Neural-network predictions for known or invented materials (not first-principles results)

When melt-quenched amorphous Zr30In14Sn2Se54 is calculated with ML-r²SCAN (remark: a learned potential made the glass), the static dielectric constant is 25.0.